Surrogate-model predictions

monoclinic ZrO2 [P21/c], complex of La substituting for Zr and substitutional Zn on the Zr sublattice
functional: ML-estimated HSE06
remark: shallow levels aren't counted
(0/-1) level measured from the valence band maximum: 0.93 eV

cubic BN, Cd on the B sublattice paired with F at a site normally held by N at nearest-neighbour distance
functional: estimated HSE06
Fermi-level-dependent binding energy at mid-gap: 3.38 eV

zinc-blende ZnSe [F-43m], complex of a Br atom occupying a Se site and Cl replacing a Se atom
functional: surrogate HSE06
charge-neutral pair binding energy: -0.26 eV

4H-SiC [P63mc], nearest-neighbor pair of a Cl_Si substitution and arsenic at a silicon site
functional: ML-HSE06
binding energy for As_Si(+1) + Cl_Si(+3) → As_Si–Cl_Si(+4): -1.4 eV

bixbyite In2O3, substitutional Te on the O site next to the O_i defect
functional: ML-HSE06
remark: shallow levels aren't counted
location of ε(+5/+2) above the valence band edge: 0.8 eV

sinoite (Si2N2O), one P atom in place of a host Si atom adjacent to a single Ba atom replacing Si
functional: estimated HSE06
binding energy associated with Ba_Si(+1) + P_Si(+1) → Ba_Si–P_Si(+2): 0.32 eV

zinc-blende GaAs, extra, interstitial lithium atom beside yttrium on the gallium site
functional: surrogate HSE06
neutral complex dissociation energy: 0.1 eV

alpha-quartz SiO2, Be on Si's site next to P on Si's site
functional: ML-estimated HSE06
remark: shallow levels aren't counted
0/-1 ionization level above the VBM: 2.08 eV